These calculated values have been blurred a little, so none is exact

HfO2 (hafnium dioxide) in Pca21, (La_Hf + Ta_Hf) complex | approximate HSE06 | pair binding energy (positive means attraction) for La_Hf^- + Ta_Hf^2- ⇌ (La_Hf-Ta_Hf)^3-: 0.56 eV